1. Ca9Mg28Ga3Sn14Pt4 (P-62m), (10-10) surface plane: ML-RPBE CH3 adsorption energy (RPBE) 0.42 eV
2. PdPtHg2 (P4/mmm), (001) surface: ML-DFT-r2SCAN work function Φ 4.26 eV
3. Sr2Y2ReTcS8 (I4mm): ML-r2SCAN+U E_form -1.67 eV per atom
4. Ti3Hf on amorphous SiO2: ML-DFT-r2SCAN (remark: a learned potential made the glass; this method failed a lab check) effective workfunction Φ_eff 3.73 eV